Crystal  Space group  Method  Average interband ε₂ between 800 and 2500 nm
YCuAuSi2  I-4m2, tetragonal  ML-r2SCAN  23.8
Pd8AgB2  C2/m, monoclinic  ML-r2SCAN  41.9
La2Rh5Si4  Pmc2_1, orthorhombic  ML-r2SCAN  32.0
BaLaBr4  C2/c, monoclinic  ML-r2SCAN+rVV10  1.5
La3Zn5Si3IrRh  Pbam, orthorhombic  ML-r2SCAN  32.2
Ag3NiSb2  Cmcm, orthorhombic  ML-r2SCAN+rVV10  43.5
Y6Mn5C4Se7  P4/mmm, tetragonal  ML-r2SCAN  9.0
CaHfAs  P4/nmm, tetragonal  ML-r2SCAN+rVV10  8.4
Ni3Cr3Rh2  Pmmm  ML-r2SCAN  59.2
Lu2Pd2Au2InAl  P-4m2, tetragonal  ML-r2SCAN  35.1
CuPt3CrS5  P1, triclinic  ML-r2SCAN+rVV10  10.1
Os2Be2AlSi  C2, monoclinic  ML-r2SCAN  11.0